crystal; symmetry; system; method; remark; result
BaBi3O4SeBr; P4/nmm; -; ML-DFT (r2SCAN); -; K0 55 GPa
InAlTe3; P21/c; -; ML-hybrid DFT (HSE06); -; predicted band gap 1.56 eV
Rb₅DyO₄; Pbca; neutral oxygen vacancy (V_O), O-rich; ML-DFT (r2SCAN); -; defect formation enthalpy ΔHf 5.11 eV
EuSi₂ contact on Si(001), with segregated Ti; -; -; ML-r2SCAN with HSE06 band edges; this method failed a lab check; n-type Schottky barrier 0.43 eV
a-Ge₂₄Si₄₃Te₃₃; -; -; ML-DFT (r2SCAN); a learned potential made the glass; static dielectric constant ε0 17.2
amorphous 42.9Ta₂O₅·49.6CaO·7.5Sc₂O₃; -; -; ML-r2SCAN+rVV10; a learned potential made the glass; mass density ρm 6.35 g/cc
film of AlInP₂(100) [zincblende (110)] on BaCu₄S₃(011); -; -; ML-r2SCAN+rVV10; this method failed a lab check; work of separation 1.11 J m⁻²
YSn6Bi2; C2/m; -; ML-r2SCAN+rVV10; -; Drude plasma energy ħΩ_p 4.40 eV
ScTaW₂C₄; Pnma; -; ML-DFT (r2SCAN); -; formation energy -0.49 eV atom⁻¹
SnBi₆Mn₂Se; Pmm2; -; ML-r2SCAN+rVV10; -; predicted band gap 0.00 eV
AgHfF₆; R3̄; (112̄0)-oriented surface; ML-DFT (r2SCAN); -; surface energy 0.29 J m⁻²
a-HfO₂ with a Cd₃Tl overlayer; -; -; ML-DFT (r2SCAN); "a learned potential made the glass; this method failed a lab check"; effective work function (EWF) 3.84 eV
SrRhVSn2; P4/nmm; -; ML-DFT (r2SCAN); -; K0 76 GPa
RbAgW₂O₇; P1̄; -; ML-DFT (r2SCAN); -; mh 4.6 m_e
magnesium (Mg); I4/mmm; W as a dilute alloying solute; ML-DFT (r2SCAN); -; solution energy relative to the elemental solute 2.10 eV
Fe₂F₇; Imma; -; ML-r2SCAN+U; -; K0 27.3 GPa
CsBaCl₃; P4/mbm; -; ML-r2SCAN+rVV10; -; electron effective mass m* 0.51 m_e
radium oxide (RaO); P6₃/m; -; ML-r2SCAN+rVV10; -; electron effective mass m* 0.38 m_e
a-In₀.₇₃P₀.₂₇O₁.₇₇; -; -; ML-r2SCAN+rVV10; a learned potential made the glass; mass density ρm 5.70 g/cc
Ac₂Ag₂Zr₃O₁₀; I4/mmm; -; ML-DFT (r2SCAN); without LO-TO splitting; maximum zone-center phonon frequency (no LO-TO splitting) 769 1/cm
CdBCrO4; P41212; -; ML-r2SCAN+U; -; mh 8.0 m_e
CdGaSbSe; R3m; chromium dopant on a gallium site (Cr_Ga); ML-hybrid DFT (HSE06); further charges may be stable; charge-state transition level (+1/0) referenced to the VBM 0.01 eV
monolayer MoSi₂N₄ contacted by TaC(100); -; -; ML-r2SCAN+rVV10 with HSE06 band edges; this method failed a lab check; n-type Schottky barrier 0.01 eV
Mg₂PdSn; Pmmn; -; ML-DFT (r2SCAN); -; predicted band gap 0.00 eV